According to ML-r²SCAN with HSE06 band edges, the ScRh₃/AlGaN₂ (10-10) metal-semiconductor junction (remark: this method failed a lab check) has an n-type Schottky barrier height of 2.02 eV.

According to ML-r²SCAN with HSE06 band edges, AuIn2 on CdSe(0001) (remark: this method failed a lab check) has an n-type Schottky barrier height of -0.13 eV.